Machine-learning estimates, not calculations

According to ML-HSE06, the Zn_C-Li_i complex in diamond has a neutral-state association energy of 5.89 eV.